Approximate values from a learned model (not calculations).

With ML-r²SCAN, we obtain for orthorhombic uranium trioxide (UO3) in Pnma a hole effective mass of 2.22 m_0. With ML-r2SCAN+rVV10, we obtain for triclinic H7N3O6S7 in P-1 a hole effective mass of 9.4 m_0.